Properties predicted by machine learning (not simulated directly):

- NbNdO4 in Pnna, orthorhombic: ML-HSE06 hybrid DFT electronic polarizability volume 10.5 Å³ per formula unit
- Co2Ti2Sc in C2/m, monoclinic: ML-r2SCAN meta-GGA reflectance at 550 nm 53.9 %